Compound  Symmetry  Theory  Elastic tensor component C33 [GPa]
Cs3Ta2Br9  P63/mmc  ML-r²SCAN+rVV10  28
V2RhC  R3m, #160  ML-DFT (r2SCAN)  463
TiIrAl5  P4/mmm, #123  ML-DFT (r2SCAN)  227
La2Zn2In3Ga4Co  Immm, #71  ML-DFT (r2SCAN)  125
Zn14LuBi  Amm2, #38  ML-DFT (r2SCAN)  110
CuFeWO6  P4_2nm, #102  ML-r²SCAN+U and HSE06  409
Sr4Ni4SbAs8Ru3  P4mm, #99  ML-DFT (r2SCAN)  109
Y2Pt2In  P4/mbm  ML-DFT (r2SCAN)  144
ZrSc10TiPt8  P4/mmm, #123  ML-DFT (r2SCAN)  176
VMnRu  Pbca, #61  ML-DFT (r2SCAN)  305
Nb2ZnN  R-3m, #166  ML-DFT (r2SCAN)  284
HfSc2TiSi2O11  P2_1, #4  ML-r²SCAN+U  288
BaCaMnF6  P312  ML-r²SCAN+U  62
BaC2V2O8  I-42d, #122  ML-r²SCAN and HSE06  86
Ag2SbAl  Pmm2  ML-DFT (r2SCAN)  113
Ca3TeO6  P2_1/c, #14  ML-DFT (r2SCAN)  222